Estimates, from a fitted model

Columns: ML-estimated bulk modulus K [GPa]; ML-estimated Debye temperature [kelvin]; ML-estimated highest zone-centre phonon frequency [cm⁻¹]
Zn$_{0.76}$Co$_{0.24}$Se = 62 260 244
Al$_3$CoCrNi$_2$Y = 120 430 367
AlCr$_2$N = 150 610 578
CdHo = 62 220 118
Mg$_{0.97}$Mn$_{0.03}$O$_2$H$_2$ [P-3m1] = 41 570 3962
Cd$_2$Mg = 46 220 192
Nb$_2$O$_{11}$P$_2$Sr [Cm] = 65 460 1214
C$_6$O$_6$S = 11 240 2235
CaGeNd = 53 270 207
NdO$_3$Tb = 150 400 589
V$_{1.05}$Nb$_{5.95}$S$_{12}$ = 90 370 440
Cl$_4$NaTb = 26 200 262
Al$_2$As$_6$Se$_5$ = 20 190 390
CaGd$_2$O$_4$ = 110 390 620
AgMn$_3$ = 75 310 242
Cu$_3$LiS$_6$TiV = 55 300 480